Estimates, from a fitted model

Each compound, then its ML-estimated bulk modulus [gigapascals]
GdHoO3 148
Fe$_{2.75}$Cu$_{0.25}$O$_4$ 188
ScH 83
Li$_3$Mn$_3$NbO$_7$ 121
Sr$_2$Y(AgO$_2$)$_4$ 106
Ti3S4 90
Ga$_2$Mo$_3$C 203
BRhSb 165
Ba$_2$Sm$_2$C$_5$N$_{10}$ 73
Cs$_4$Ba$_2$Gd$_2$V$_8$O$_{27}$ 47.3
CuTe2S3 28.8
MnFeO3 176
F$_6$SrZr 40.7
K2NbH7 20.9
CaB12 194
Nd0.7Y0.3 35.0
Co1.7Sn0.43Al0.57 (P63/mmc) 167
calcium arsenate (Ca$_3$(AsO$_4$)$_2$) 89
Nb$_2$BN 303
Ta$_2$C$_3$ 314
Cr$_7$B$_3$ 271
CaCo2O3 116
Zn$_{0.95}$Be$_{0.05}$Te 52
GdMgSb 53